At the ML-r2SCAN+rVV10 level, Ir2Sr3 (#139) shows a K0 of 36.1 GPa.

At the ML-r²SCAN level, FrLi7Zn4F16 (Cm) (remark: without LO-TO splitting) shows a highest phonon wavenumber at q = 0 (without LO–TO splitting) of 547 cm-1.

At the ML-r2SCAN+rVV10 with HSE06 band edges level, a PtSi(100) (Pnma) contact on KNdTe2(10-14) (R-3m) (remark: this method failed a lab check; 4f levels left out) shows a Schottky barrier Φn of 0.77 eV.

According to ML-r²SCAN, Pt3Co on amorphous SiO2 (remark: a learned potential made the glass) has an unrelaxed work of separation of 0.49 J/m^2.

At the ML-r2SCAN+rVV10 level, monolayer MoSe2 on PtTe shows an unrelaxed work of separation W_sep of 0.33 J/m^2.

At the ML-r2SCAN with HSE06 band edges level, GaN(10-10) contacted by HfB2 (remark: this method failed a lab check) shows a Schottky barrier Φn of 0.77 eV.

At the ML-r²SCAN level, a neutral Te vacancy defect in Mn2Te3 (#193) (under tellurium-rich conditions) shows a formation energy of 1.30 eV.

At the ML-r2SCAN with HSE06 band edges level, AlN(10-10) contacted by Ni3B (remark: this method failed a lab check) shows a Schottky barrier Φn of 2.80 eV.